# Properties predicted by machine learning for materials that may not exist

With ML-r2SCAN+rVV10, we obtain for Si–Al–Zn–Ba–O glass (15.3 at.% Si, 12.2 at.% Al, 8.3 at.% Zn, 3.5 at.% Ba and 60.7 at.% O) (remark: a learned potential made the glass) a tensile modulus of 76 GPa.
Calculations on amorphous B53Bi35N12 at 2.592 g/cm³ with ML-r2SCAN+rVV10 (remark: a learned potential made the glass) yield a tensile modulus of 108 GPa.
Calculations on Si–Ti–O–N glass (20.5 at.% Si, 16.7 at.% Ti, 39.6 at.% O and 23.2 at.% N) with ML-r2SCAN+rVV10 (remark: a learned potential made the glass) yield a tensile modulus of 130 GPa.
With ML-r2SCAN+rVV10, we obtain for amorphous Zn42B41P17 oxide (remark: a learned potential made the glass) a tensile modulus of 61 GPa.
Calculations on Ta–Zn–Hf–Ba–O glass (21.5 at.% Ta, 3.9 at.% Zn, 3.5 at.% Hf, 3.2 at.% Ba and 67.9 at.% O) with ML-r2SCAN+rVV10 (remark: a learned potential made the glass) yield a tensile modulus of 91 GPa.
With ML-r2SCAN+rVV10, we obtain for amorphous Hf37Si28Al18Co17 oxide (remark: a learned potential made the glass) a tensile modulus of 110 GPa.
With ML-r2SCAN+rVV10, we obtain for amorphous Zr53Ti34Al13 oxide (remark: a learned potential made the glass) a tensile modulus of 136 GPa.
Calculations on GeTeSeS glass (atomic ratio Ge:Te:Se:S = 24:35:30:11) with ML-r2SCAN+rVV10 (remark: a learned potential made the glass) yield a tensile modulus of 17.0 GPa.
Calculations on glassy FeSiB (atomic ratio Fe:Si:B = 77:19:4) with ML-r²SCAN (remark: a learned potential made the glass; the modulus is about 15% above a fully relaxed glass's) yield a tensile modulus of 158 GPa.
With ML-r2SCAN+rVV10, we obtain for Si–Al–B–O–N glass (21 at.% Si, 12.4 at.% Al, 5.4 at.% B, 45.9 at.% O and 15.3 at.% N) (remark: a learned potential made the glass) a tensile modulus of 115 GPa.
Calculations on Pb–Ta–O glass (28.6 at.% Pb, 12.2 at.% Ta and 59.2 at.% O) with ML-r2SCAN+rVV10 (remark: a learned potential made the glass) yield a tensile modulus of 37.7 GPa.
With ML-r2SCAN+rVV10, we obtain for GeAsSe glass (atomic ratio Ge:As:Se = 24:26:50) (remark: a learned potential made the glass) a tensile modulus of 20.2 GPa.
Calculations on Si–Ca–Zr–O–N glass (24.6 at.% Si, 9.8 at.% Ca, 6.6 at.% Zr, 33.1 at.% O and 26 at.% N) with ML-r2SCAN+rVV10 (remark: a learned potential made the glass) yield a tensile modulus of 119 GPa.
With ML-r²SCAN, we obtain for glassy NiSrB (atomic ratio Ni:Sr:B = 40:33:27) (remark: a learned potential made the glass; the modulus is about 15% above a fully relaxed glass's) a tensile modulus of 42.6 GPa.
With ML-r2SCAN+rVV10, we obtain for ZrH glass (atomic ratio Zr:H = 36:64, 2.143 g/cc) (remark: a learned potential made the glass) a tensile modulus of 125 GPa.
With ML-r2SCAN+rVV10, we obtain for Al–La–B–O glass (23.2 at.% Al, 14.4 at.% La, 2.4 at.% B and 60 at.% O) (remark: a learned potential made the glass) a tensile modulus of 96 GPa.